Ta3V8Ir (space group R3m, rhombohedral) by ML-r²SCAN => unscreened plasma frequency ωp from the r²SCAN functional 3.18 eV